Rough figures, taken from calculations and perturbed at random

At the approximate HSE06 level, C on O's site next to F on O's site in sapphire (Al2O3) shows a E_C − ε(+3/+2) of 5.2 eV.
At the approximate HSE06 level, one Sc atom in place of a host Si atom in the first coordination shell of Mg substituting for Si in 4H-SiC shows a ε(+1/0) measured down from the conduction band edge of 3.2 eV.
According to approximate HSE06, a complex of nitrogen on the oxygen site and tungsten in place of one indium atom in bixbyite In2O3 (remark: the host may rearrange around N_O–W_In(+5); N_O–W_In(+5) may not be converged) has a +5/+4 level below the conduction band minimum of 2.2 eV.
According to approximate HSE06, a Hf atom occupying a La site paired with Sr at a La site in hexagonal La2O3 has a charge transition level (0/-1) below the conduction band minimum of 0.88 eV.
According to approximate HSE06, a vacant oxygen site next to a V_O vacancy in HfZrO4 [Pc] (an ordered alloy) has a E_C − ε(+4/+2) of 1.97 eV.
At the approximate HSE06 level, Al on Zr's site next to Mg on Zr's site in monoclinic ZrO2 (remark: the host may rearrange around Al_Zr–Mg_Zr(-1)) shows a depth of the -1/-3 level below the CBM of 3.6 eV.